Calculated results with some random noise added

hexagonal La2O3 (P-3m1), Zr on La's site next to a vacancy of O; approximate HSE06 hybrid DFT (remark: a level of Zr_La(0) may be missing); binding energy of the complex (neutral defects, isolated defects minus complex) 0.04 eV
beta-Ga2O3 (C2/m), defect pair of an indium-on-gallium substitution and a vacant gallium site (In(Ga)–Va(Ga)); approximate HSE06 hybrid DFT (remark: In_Ga–v_Ga can rearrange into a lower defect; v_Ga can rearrange into a lower defect); binding energy of the complex (neutral defects, isolated defects minus complex) 0.18 eV
α-Al2O3, defect pair of a nitrogen-on-oxygen substitution and a zinc-on-aluminum substitution (N(O)–Zn(Al)); approximate HSE06 hybrid DFT (remark: N_O–Zn_Al(+4) may not be converged; N_O(+4) may not be converged); binding energy of the complex (Fermi energy at the valence band edge, isolated defects minus complex) 1.48 eV
h-BN (P63/mmc), defect pair of a beryllium-on-boron substitution and a vacant boron site (Be(B)–Va(B)); approximate HSE06 hybrid DFT (remark: Be_B–v_B can rearrange into a lower defect; v_B can rearrange into a lower defect); binding energy of the complex (Fermi energy at mid-gap, isolated defects minus complex) 0.51 eV